crystal; symmetry; method; hole effective mass m_p* [mₑ]
ordered K0.5Li0.5InNiCl6; P312; ML-r²SCAN+U+rVV10; 7.5